Surrogate-model predictions for materials that may not exist (not first-principles results).

Formula; Method; Remark; Work of separation [J/m²]
cubic TiCoSb(110)/cubic TaIr3(100) stack; ML-r2SCAN+rVV10; this method failed a lab check; 4.62